Properties predicted by machine learning for real and hypothetical materials (not calculations)

Within ML-r2SCAN meta-GGA, CsLi₃Y₂S₅ (Cmcm) (at 300 kelvin) is found to have a volumetric heat capacity at constant volume of 1.7 MJ/(m³ K).